Predictions of a model fitted to DFT for possibly hypothetical materials (not calculations)

| crystal | space group | functional | electronic permittivity by r2SCAN |
|---|---|---|---|
| Cu₂ZnTeS₄ | Pmn2₁ | ML-DFT-r2SCAN | 10.2 |